Machine-learning estimates, not calculations

[estimated HSE06] beta-SiC, substitutional B on the Si site adjacent to the K_Si substitutional defect: binding energy when E_F lies at mid-gap = 1.12 eV